Properties predicted by machine learning for known or invented materials:

- Ir(001)/GaPO$_4$(01−12) interface: ML-r2SCAN+rVV10 with HSE06 band edges Schottky barrier height for electrons 2.81 eV
- non-crystalline 83WO$_3$·17Y$_2$O$_3$: ML-r2SCAN+rVV10 (remark: a learned potential made the glass) formation energy per atom -2.64 eV/atom
- Zr (P6$_3$/mmc), dilute Au impurity: ML-r²SCAN solution energy referenced to the solute's elemental chemical potential -0.70 eV
- Rb$_2$Pb(SeO$_4$)$_2$ (P-1): ML-HSE06 predicted band-gap energy 5.25 eV
- ZnGeO3 (P2/c), (110) surface, from the bulk band edges: ML-r²SCAN VBM depth below vacuum 8.00 eV
- KNa$_3$Co$_4$F$_{12}$ (011) surface (Cmcm), from the bulk band edges: ML-r2SCAN+U VBM depth below vacuum 6.01 eV
- garnet-type Na$_3$Sc$_2$V$_3$O$_{12}$ (100) surface, from the bulk band edges: ML-HSE06 VBM depth below vacuum 8.02 eV
- non-crystalline Al$_{0.48}$Si$_{0.43}$La$_{0.09}$O$_{1.356}$N$_{0.239}$: ML-r²SCAN (remark: a learned potential made the glass) formation energy per atom -2.78 eV/atom